Throughout this document, values are a machine-learned model's estimates of what the named functional would produce, not calculations or measurements. Some random noise has been added.

Applied to carbon in an interstitial position paired with fluorine in an interstitial position in zinc selenide, surrogate HSE06 gives the complex binding energy (neutral pair from neutral constituents, positive if bound) as about 2.0 eV.
The entry for NiAl(110) on TaN(11$\bar{2}$0) (ε-TaN type) with carbon at a coverage of 0.50 ML between them (remark: this method has passed no lab check, and failed one on pairs that react) records the surrogate r2SCAN+rVV10 separation energy per unit area (after relaxation, impurity kept on the side that minimizes the energy) as 1.4 J m⁻².
Next is the Sn_Ge substitutional defect where CoSi meets Ge(111) (remark: an idealized interface), where surrogate r2SCAN puts the segregation energy (negative when the best interface site is more stable than a site inside the semiconductor) at -0.98 eV.
Going by surrogate HSE06, the binding energy (> 0 is attractive) for neutral pair from neutral constituents for the (C$_\text{O}$–Sn$_\text{Mg}$) defect complex in magnesium oxide should be 6.7 eV.
We consider a film of Sn(100) on TaN(001) (rock salt type) with sulfur at a coverage of 0.80 ML at the interface (remark: not checked against measurements), for which the surrogate r2SCAN interfacial work of separation (both surfaces relaxed, impurity retained by the one that binds it more strongly) is 0.37 J m⁻².
Entry for an extra platinum atom between lattice sites at the Mg (hcp)/Si(110) interface (remark: an idealized interface): surrogate r2SCAN interfacial segregation energy (energy at the preferred interface site, taking the semiconductor interior as zero) = about -3.59 eV.
For an extra aluminum atom between lattice sites at the boundary between Si(110) and a film of Ir (remark: an idealized interface), the segregation energy (negative when the best interface site is more stable than a site inside the semiconductor) expected from surrogate r2SCAN is -3.31 eV.
This section concerns Cu on Sn's site next to S on O's site in alpha-SnO (P4/nmm), whose binding energy E_b for neutral defects (positive = bound) in surrogate HSE06 is 1.2 eV.
For La(111) deposited over nitrogen at a dose of 9.8e14 cm^-2 on CrB-structured TaB(111) (remark: this method has passed no lab check, and failed one on pairs that react), the interfacial work of separation (both surfaces relaxed, impurity retained by the one that binds it more strongly) expected from surrogate r2SCAN+rVV10 is 2.5 J m⁻².
